This document contains no calculations or measurements, only machine-learned estimates of what each named method would give. Some random noise has been added.

For Ag(111) on Ta-ended aluminium diboride-type TaB2(0001) with 5.2 F atoms per square nanometre between them (remark: this method has passed no lab check, and failed one on pairs that react), the ML-predicted r2SCAN+rVV10 interfacial work of separation is 1.78 J/m².
The table lists the ML-predicted HSE06 total binding energy (energy released on assembling the neutral cluster from isolated neutral defects) for a single Mg2SV defect in germanium as 4.9 eV.
The ML-predicted r2SCAN work of adhesion (energy per area to part the interface into relaxed surfaces, leaving the impurity where the energy is lower) for the Cu(111)/LaGaO3(100) (orthorhombic perovskite structure) boundary decorated with S at a coverage of 0.18 ML (remark: not checked against measurements) is about 0.65 J/m².
If you need the best-site segregation energy (interface minus semiconductor interior) for the Ga-on-Si substitution at the Si(001) face beneath a layer of HfGe2 (remark: an idealized interface), ML-predicted r2SCAN gives -0.78 eV.
For the work of separation after relaxation for Ag(111) bonded to VSi2(11-21) (C40 structure) with O impurities at 5.7e14 cm⁻² in between (remark: this method has passed no lab check, and failed one on pairs that react), the ML-predicted r2SCAN+rVV10 value is 0.9 J/m².
The ML-predicted r2SCAN+rVV10 functional places the relaxed work of separation (cost per unit area of detaching the film, with the impurity on the more favourable face) for the Ir(111)-on-polar orthorhombic hafnia-type HfO2(110) interface carrying 1.4e15 Zr atoms per square centimetre (remark: this method failed a lab check: a work of adhesion's change between two substrates) at 3.05 J/m2.
For reference, the ML-predicted r2SCAN interface segregation energy (lowest-energy interface site minus semiconductor bulk site) for interstitial Ni at the junction of Mo3Ga (relaxed from COD 4003990) and Si(110) (remark: an idealized interface) is -1.90 eV.
For a film of Pb(001) on C40-type TaSi2(11-21) with N at 0.70 monolayer coverage at the interface (remark: this method has passed no lab check, and failed one on pairs that react), the ML-predicted r2SCAN+rVV10 interfacial work of separation (both surfaces relaxed, impurity retained by the one that binds it more strongly) is 0.68 J/m².
The interfacial segregation energy (energy at the preferred interface site, taking the semiconductor interior as zero) for the Pt2Ge/Si(111) interface with N on the Si sublattice (remark: an idealized interface), according to ML-predicted r2SCAN, is about -1.2 eV.
Turning to an interface holding an amount of C equivalent to 0.60 ML between Ag(001) and tetragonal zirconia-type ZrO2(101) (remark: not checked against measurements), the ML-predicted r2SCAN work of separation (relaxed separated slabs minus the joined interface, per unit area, with the impurity on its preferred side) amounts to 0.5 J/m2.
Here the relaxed work of adhesion for Pt(111)/pseudobrookite-type Ta3N5(110) with 12.5 atoms of B per square nanometre between film and substrate (remark: this method failed its lab check) is given by ML-predicted r2SCAN+rVV10 as about 2.32 J/m2.
Checked the ML-predicted r2SCAN separation energy per unit area (after relaxation, impurity kept on the side that minimizes the energy) for Al3Sc(111) on anti-CdI2-type Ta2C(0001) with 11.1 atoms/nm² of S between them (remark: not checked against measurements) and got 0.8 J/m².
Checked the ML-predicted r2SCAN energy of segregation (dopant at the optimal interface site minus dopant in the semiconductor) for Ga substituting for Ge where Hf3Rh5 meets Ge(001) (remark: an idealized interface) and got -0.57 eV.
For the complex formed when the Cl interstitial joins a cluster of four P substituted next to a vacancy in germanium (remark: all defects neutral), we find the ML-predicted HSE06 interstitial trapping energy to be about 2.18 eV.
The ML-predicted HSE06 data give the neutral-state binding energy for one vanadium atom in place of a host Ge atom and a single C atom replacing Ge in adjacent positions in the SiGe, ordered as zinc blende (the real alloy is random) lattice as 0.28 eV.
For the nearest-neighbour pair of the H_Si substitutional defect and B at a site normally held by Ge in SiGe, the pair dissociation energy (energy needed to split the neutral pair into isolated neutral defects) at the ML-predicted HSE06 level of theory is 0.3 eV.
ML-predicted r2SCAN | one Cr atom in an interstitial position where V3Si (A15) meets Ge(110) (remark: an idealized interface) | bulk-to-interface segregation energy | about -3.1 eV
For the relaxed work of separation (cost per unit area of detaching the film, with the impurity on the more favourable face) for a layer of Pb(111) on a substrate of B-ended ZrB2(0001) (aluminium diboride structure) with O at a coverage of 1.29 ML sandwiched between them (remark: this method has passed no lab check, and failed one on pairs that react), the ML-predicted r2SCAN+rVV10 value is about 0.8 J/m2.
